Approximate values from a learned model for possibly hypothetical materials (not first-principles results):

Nickel vacancy diffusion in Cr₂NiCuO₈ (P-1) (ion charge: 2, path: the easiest) was studied in ML-HSE06 on a learned potential's paths, where its barrier height for migration equals 1.55 eV.

Within ML-r2SCAN+rVV10, Pm-3m Cu3Au(110) on Pnma Ir2C(010) (remark: this method failed a lab check) is found to have an ideal work of separation (W_sep) of 3.84 J m⁻².

Within ML-r²SCAN, CaPdTm (Pnma) is found to have an E_f of -0.64 eV per atom.

NaLi6SbO6 (R-3m) was studied in ML-r²SCAN, where its estimated electronic band gap equals 4.04 eV.

a VN (100) (Fm-3m)/SiS₂ (010) (Ibam) stack was studied in ML-r2SCAN+rVV10 with HSE06 band edges (remark: this method failed a lab check), where its electron injection barrier equals 0.53 eV.

a Ca (111)/BaO-terminated BaZrO₃ (001) stack was studied in ML-r2SCAN+rVV10 with HSE06 band edges, where its electron injection barrier equals 0.32 eV.

A zinc atom occupying an indium lattice site (Zn_In) in InScTe₃ (Cmc2₁) was studied in ML-r2SCAN+rVV10 with HSE06 band edges (remark: further charges may be stable), where its acceptor ionization energy (0/−) equals 0.00 eV.

Within ML-GGA-PBEsol, Ti₂HfN₃ (I4/mmm) is found to have an intrinsic resistivity at 300 K of 20.9 μΩ cm.

Within ML-HSE, Ag₆RbCsTe₄ (C2/m) is found to have an estimated electronic band gap of 0.76 eV.

Sn₂Sr₅Te₂ (Cmce) was studied in ML-HSE, where its estimated electronic band gap equals 1.13 eV.

Within ML-r2SCAN+rVV10 with HSE06 band edges, a ZnS (10-10) (P6₃mc) [4H polytype]/Ag₂MoO₄ (110) (Fd-3m) junction is found to have a valence band offset Ev(film) − Ev(substrate) of 0.19 eV.

ZrAs on AlGaSb₂ (001) was studied in ML-r²SCAN, where its areal energy density of the interface equals 0.83 J m⁻².

Within ML-r²SCAN, the (010) surface of ZrPtZn2 (Cmcm) is found to have a workfunction of 4.11 eV.

The (101) face of SnBa₂RbO₄F (I4/mcm) was studied in ML-r²SCAN, where its ionization energy equals 4.90 eV.

The (010) face of ZrZnO₃ (Pc) was studied in ML-r²SCAN, where its ionization energy equals 6.58 eV.

ScGdO₃ (P2₁/m) was studied in ML-r²SCAN, where its static εr equals 13.5.

Within ML-HSE, AlIn₂AsS₃ (Cm) is found to have an electronic part of the relative permittivity (εel) of 6.08.

a Ru (0001)/BaWO₄ (001) stack was studied in ML-r2SCAN+rVV10 (remark: this method failed a lab check), where its separation work equals 0.90 J m⁻².

The (010) face of SnMg₂Co₂Cr₂Ge (Pmmm) was studied in ML-r²SCAN, where its surface energy equals 1.19 J m⁻².

Within ML-r²SCAN, the (221) face of ZrMg₆Y (P4/mmm) is found to have a workfunction of 3.56 eV.

Within ML-r²SCAN, Al₂GaNi₃ (P4/mmm) is found to have an estimated electronic band gap of 0.00 eV.

Within ML-r²SCAN, Lu21Al3O32F8 (P-4m2) is found to have an electronic part of the relative permittivity (εel) of 3.49.

Within ML-r2SCAN, quasi-harmonic to first order, Y2Cu15Ga2 (R-3m) is found to have a r²SCAN orientation-averaged coefficient of linear thermal expansion at 300 K of 15.3 ppm/K.

Nb₂O₅-TiO₂-GeO₂ glass (26.8 mol% TiO₂ and 15.7 mol% GeO₂, balance Nb₂O₅) was studied in ML-r2SCAN with HSE06's shift (remark: a learned potential made the glass; this method failed a lab check), where its estimated E_Tauc equals 4.17 eV.